Machine-learning estimates, not calculations

According to surrogate r²SCAN+rVV10, Pm-3m TiTc (100) with an I4/mcm Zr2Si (001) overlayer has a W_sep of 4.75 J/m². According to surrogate r²SCAN+rVV10, RuO2 (110) with a CoAl (110) overlayer (remark: this method has passed no lab check, and failed one on pairs that react) has a W_sep of 3.07 J/m². According to surrogate r²SCAN+rVV10, P4/nmm BaHI (001) with a Fm-3m TiN (100) overlayer (remark: this method failed a lab check: work of separation) has a W_sep of 0.32 J/m². According to surrogate r²SCAN+rVV10, R-3m RbHoS2 (0001) with a P63/mmc AlTi4N3 (0001) overlayer (remark: this method failed a lab check: work of separation) has a W_sep of 0.39 J/m². According to surrogate r²SCAN+rVV10, Cmcm ZrSi (001) with an I4/m Ti5Te4 (110) overlayer has a W_sep of 1.27 J/m². At the surrogate r²SCAN+rVV10 level, Fm-3m K2SnCl6 (110) with a Fm-3m Co2MnSi (110) overlayer (remark: this method failed a lab check: work of separation) shows a W_sep of 1.09 J/m². According to surrogate r²SCAN+rVV10, Amm2 BaTiO3 (100) with a P4/mmm MnPt (101) overlayer (remark: this method failed a lab check: work of separation) has a W_sep of 1.61 J/m². At the surrogate r²SCAN+rVV10 level, HfSi2 (111) with a CoAl (110) overlayer (remark: this method has passed no lab check, and failed one on pairs that react) shows a W_sep of 3.18 J/m².